Mg4BeSe5 [P3m1]
functional: ML-r²SCAN+rVV10
hole eff. mass: 1.52 m_e

Na8Cd4SiSn3Se12O4 [Cm]
functional: ML-HSE06+SOC
hole eff. mass: 1.53 m_e